| formula | symmetry | method | hydrostatic bulk modulus [GPa] |
|---|---|---|---|
| Sc5ZrC4 | C2/m | ML-r²SCAN | 119 |
| CrIrSb | Pm | ML-r²SCAN | 138 |